| crystal | symmetry | functional | ρλ [×10⁻¹⁶ Ω m²] |
|---|---|---|---|
| Au4Cu2Zn5 | #12 | ML-DFT (r2SCAN) | 10.8 |